Rough figures, taken from calculations and perturbed at random.

For the segregation energy (from the interior of In0.5Ga0.5As) of Sb in place of As or P at the interface of In0.5Ga0.5As on InP(001) (1.43×10¹⁴ per cm²), approximate HSE06 yields about 0.0 eV.
For the Mg_{Hf}–W_{Hf} complex in hafnium zirconate (HfZrO₄) (No. 7, an ordered alloy) (remark: the host may rearrange around Mg_Hf(0)), we find the approximate HSE06 binding energy (positive if they attract) (between neutral defects) to be about 5.43 eV.
Approximate PBE0 puts the metastable transition level above valence band (-1/-2) for the Va_{O}–Va_{O} complex in zircon (ZrSiO₄) at about 6.63 eV.
The approximate r²SCAN result for the migration barrier (in all three dimensions) of Pt diffusing interstitially in magnesium monoxide (MgO) (q=+2) is about 0.78 eV.
Q: What is the approximate r²SCAN+rVV10 work of separation for cubic LaMg₂(111) grown on hexagonal BaNiO₃(10-10) (remark: this method failed a lab check: work of separation)? A: about 2.67 J/m².
The top of the highest hop in which the guest moves for diffusion of Hf-site Sn via Hf vacancies in monoclinic hafnium(IV) oxide (No. 14, q=-4), according to approximate r²SCAN, is about 2.99 eV.
Approximate r²SCAN predicts the segregation energy (from the interior of GaAs) for a substitutional Al impurity (Ga or In site) at the In₀.₂₅Ga₀.₇₅As/GaAs(001) interface (1.56×10¹⁴ per cm²) to be about -0.03 eV.
According to approximate HSE06, the top of the highest hop in which the guest moves for diffusion of S-site N via S vacancies in bulk 2H-tungsten(IV) sulfide (No. 194, q=-1) equals about 3.95 eV.
